Surrogate-model predictions

formula & theory & remark & work of separation [J/m²] \\
\hline
hexagonal TlInS2(0001) on top of orthorhombic YF3(101) & surrogate r2SCAN+rVV10 & - & 0.27 \\
Pmmn RuB2(100) on P-3m1 SrZn2P2(0001) & surrogate r2SCAN+rVV10 & this method failed a lab check: work of separation & 1.72 \\
Fd-3m YIr2(110) on Fm-3m ZrB12(100) & surrogate r2SCAN+rVV10 & - & 4.28 \\
rhombohedral PdCoO2(0001) on top of palmierite-type Ba3V2O8(0001) & surrogate r2SCAN+rVV10 & this method failed a lab check: work of separation & 1.31 \\
hexagonal Pt2Si3(0001) on top of hexagonal Sm(0001) & surrogate r2SCAN+rVV10 & - & 3.5 \\
TaN-terminated Ta2N(10−11) (ε-Fe2N structure)–Hf(0001) interface & surrogate r2SCAN+rVV10 & this method has passed no lab check, and failed one on pairs that react & 3.83 \\
tetragonal SrGa4(112) on top of tetragonal BaO2(001) & surrogate r2SCAN+rVV10 & this method failed a lab check: work of separation & 1.18 \\
cubic InSb(110) on top of orthorhombic GeSe(001) & surrogate r2SCAN+rVV10 & - & 0.32 \\
cubic Nb3Sn(110) on top of tetragonal ZrS(001) & surrogate r2SCAN+rVV10 & - & 2.24 \\
orthorhombic BaPd(111) on top of tetragonal Ba3SiO5(112) & surrogate r2SCAN+rVV10 & this method failed a lab check: work of separation & 1.01 \\
orthorhombic Rb2P3(001) on top of tetragonal CaO2(001) & surrogate r2SCAN+rVV10 & - & 0.39 \\
cubic GaSb(110) on top of cubic KBr(100) & surrogate r2SCAN+rVV10 & - & 0.16 \\
LiTaO3(11−20) (lithium niobate structure)–Li(110) interface & surrogate r2SCAN+rVV10 & this method failed a lab check: a work of adhesion's change between two substrates & 1.6 \\
Fm-3m Ag(110) on P6/mmm HfB2(11-20) & surrogate r2SCAN+rVV10 & - & 2.45 \\
CrSi2-type TaGe2(0001) on top of CsCl-type YAg(111) & surrogate r2SCAN+rVV10 & - & 2.48 \\
cubic V3Si(100) on top of tetragonal MoSi2(001) & surrogate r2SCAN+rVV10 & - & 4.27 \\
C49 ZrSi2(021) on top of hexagonal MnAs(10-10) & surrogate r2SCAN+rVV10 & - & 1.82 \\
Fm-3m Co(100) on Pnma MoGe2(100) & surrogate r2SCAN+rVV10 & - & 3.35 \\
hexagonal Cr2AlC(0001) on top of cubic YMg(110) & surrogate r2SCAN+rVV10 & - & 3.35 \\
P4/nmm PrOCl(001) on P63/mmc InGaO3(11-20) & surrogate r2SCAN+rVV10 & - & 0.68 \\
Al2O3(100) (β-gallia structure)–Pb(111) interface & surrogate r2SCAN+rVV10 & this method failed a lab check: a work of adhesion's change between two substrates & 0.4 \\
tetragonal NbAs(103) on top of full-Heusler Co2FeSi(110) & surrogate r2SCAN+rVV10 & - & 2.84 \\
cubic CoAl(110) on top of wurtzite CuI(11-20) & surrogate r2SCAN+rVV10 & this method failed a lab check: work of separation & 1.18 \\
NiGe(011) (MnP structure)–Ir(111) interface & surrogate r2SCAN+rVV10 & this method has passed no lab check, and failed one on pairs that react & 3.11 \\